Machine-learning estimates for possibly hypothetical materials:

* Ba6Cu2N3Cl4F3 (space group P-1): ML-HSE06 predicted bandgap energy 2.0 eV
* W5O (space group Cmmm), (331) facet: ML-r2SCAN+rVV10 electron work function 4.5 eV